Predictions of a model fitted to DFT for known or invented materials (not simulated directly).

Ca3Sc4Al4SnS16 (space group I-4), (100) surface
functional: ML-r²SCAN
ionization energy: 5.4 eV

YF₃(110) surface (space group Pm3̄m)
functional: ML-r2SCAN+rVV10
ionization energy: 9.6 eV

Ag₂ZnSiTe₃S(111) surface (space group P4/mmm)
functional: ML-r²SCAN
ionization energy: 5.2 eV

Ba₄P₂O(102̄) surface (space group P2₁/c)
functional: ML-r²SCAN
ionization energy: 2.2 eV

LiSn₂O₄(110) surface (space group Imma)
functional: ML-r²SCAN
ionization energy: 5.0 eV

La₃TeO₆Cl₃(111̄) surface (space group P2)
functional: ML-r²SCAN
ionization energy: 6.7 eV

HfPTe₃(0001) surface (space group P3̄1m)
functional: ML-r2SCAN+rVV10
ionization energy: 5.1 eV

HfGeSe₆(101̄) surface (space group C2/m)
functional: ML-r2SCAN+rVV10
ionization energy: 5.2 eV